Values estimated by a neural network for materials that may not exist (not calculations):

At the ML-r2SCAN meta-GGA level, a (01-15)-oriented surface of Ba13Se9S3 (R3, no. 146) shows a VBM depth below vacuum of 2.75 eV.
At the ML-r2SCAN meta-GGA level, the (102) surface of LiPtAsS2 (P21) shows a VBM depth below vacuum of 5.24 eV.
At the ML-r2SCAN meta-GGA level, a (110)-oriented surface of LiBTe2 (I-42d, no. 122) shows a VBM depth below vacuum of 5.23 eV.
According to ML-r2SCAN+rVV10, a (111)-oriented surface of Bi2Na6O (C2/c, no. 15) has a VBM depth below vacuum of 2.71 eV.
At the ML-r2SCAN+rVV10 level, the (100) surface of Pr3TlPAu5Se6 (Pmn21) (remark: 4f levels left out) shows a VBM depth below vacuum of 4.98 eV.
According to ML-r2SCAN+rVV10, a (0001)-oriented surface of CrAg3F6 (R-3c, no. 167) has a VBM depth below vacuum of 5.97 eV.
According to ML-r2SCAN meta-GGA, a (112)-oriented surface of Mg2SeS (P-4m2, no. 115) has a VBM depth below vacuum of 6.49 eV.
At the ML-r2SCAN meta-GGA level, a (001)-oriented surface of TiBe5N4 (Pmmn, no. 59) shows a VBM depth below vacuum of 2.86 eV.